Machine-learning estimates, not calculations

C15 PrPt2 (110)/body-centered cubic K (100) by ML-estimated r²SCAN+rVV10 → ideal work of separation 1.1 J/m^2
trigonal BaMg2P2 (0001)/trigonal Er2O2Se (01-11) by ML-estimated r²SCAN+rVV10 → ideal work of separation 0.9 J/m^2
R-3c IrF3(10-14) on P42/mnm RuIn3(101) by ML-estimated r²SCAN+rVV10 → ideal work of separation 3.2 J/m^2
P6/mmm CoSn(20-21) on Fd-3m YPt2(111) by ML-estimated r²SCAN+rVV10 → ideal work of separation 3 J/m^2
tetragonal HfH2 (101)/trigonal CaMg2Bi2 (0001) by ML-estimated r²SCAN+rVV10 (remark: this method failed a lab check: work of separation) → ideal work of separation 1 J/m^2
R-3m NaHoS2(10-14) on Ibam SiS2(100) by ML-estimated r²SCAN+rVV10 → ideal work of separation 0.2 J/m^2
hexagonal MgB2 (10-10)/monoclinic HfS3 (001) by ML-estimated r²SCAN+rVV10 (remark: this method failed a lab check: work of separation) → ideal work of separation 1.4 J/m^2
tetragonal Hf3Ge (110)/orthorhombic ZrGe2 (010) by ML-estimated r²SCAN+rVV10 → ideal work of separation 4.5 J/m^2
rhombohedral TlErS2 (0001)/tetragonal ZnF2 (110) by ML-estimated r²SCAN+rVV10 → ideal work of separation 0.3 J/m^2
Pm-3m PbTiO3(100) on I4/mmm Sr2ZnN2(110) by ML-estimated r²SCAN+rVV10 → ideal work of separation 1.6 J/m^2
orthorhombic FeB (001)/cubic ZrIr3 (100) by ML-estimated r²SCAN+rVV10 → ideal work of separation 5.3 J/m^2
tetragonal MnAl (001)/marcasite-type NiSb2 (010) by ML-estimated r²SCAN+rVV10 → ideal work of separation 2.3 J/m^2
Fm-3m Ca(110) on P63/mmc Ru(10-10) by ML-estimated r²SCAN+rVV10 → ideal work of separation 2.8 J/m^2
cubic YSe (100)/tetragonal CdGeAs2 (100) by ML-estimated r²SCAN+rVV10 (remark: this method failed a lab check: work of separation) → ideal work of separation 1.3 J/m^2
antifluorite K2Te (110)/chalcopyrite MgGeAs2 (110) by ML-estimated r²SCAN+rVV10 → ideal work of separation 0.5 J/m^2
I-42m Zr3GeO8(101) on F-43m ScPdSb(110) by ML-estimated r²SCAN+rVV10 → ideal work of separation 1.9 J/m^2
I4/mcm Mo5Si3(101) on P6/mmm La10Si8O3(10-10) by ML-estimated r²SCAN+rVV10 → ideal work of separation 3 J/m^2
Nb (110) on Ga2O3 (100) (β-gallia type) by ML-estimated r²SCAN+rVV10 (remark: this method failed a lab check: a work of adhesion's change between two substrates) → ideal work of separation 1.7 J/m^2
Fm-3m Rh(111) on P-421m BaTe3(100) by ML-estimated r²SCAN+rVV10 (remark: this method failed a lab check: work of separation) → ideal work of separation 2.1 J/m^2
cubic ScAl3 (110)/cubic LaH2 (110) by ML-estimated r²SCAN+rVV10 → ideal work of separation 2 J/m^2
scheelite-type CaWO4 (001)/orthorhombic AlGaN2 (100) [wurtzite (11-20)] by ML-estimated r²SCAN+rVV10 → ideal work of separation 2.4 J/m^2
cubic La (100)/monoclinic NdPO4 (010) by ML-estimated r²SCAN+rVV10 (remark: this method failed a lab check: work of separation) → ideal work of separation 1.4 J/m^2
I4/m Ba2CaWO6(110) on I-4 ZnIn2Se4(100) by ML-estimated r²SCAN+rVV10 → ideal work of separation 0.4 J/m^2
cubic TiIr3 (110)/cubic Laves phase YRh2 (110) by ML-estimated r²SCAN+rVV10 → ideal work of separation 5.2 J/m^2